MgBi2V2O9 (Cmc21)
functional: ML-HSEsol
static dielectric constant ε_0: 36.9

TmB2C2 (P4/mbm)
functional: ML-DFT-PBEsol
incompressibility: 195 GPa

Pd9Cu2InVMg15 (R-3m)
functional: ML-DFT-r2SCAN
incompressibility: 85 GPa

Cu3Au(111) on Sc2O3(110)
functional: ML-r²SCAN+rVV10
remark: this method failed a lab check
work of separation: 1.02 J m-2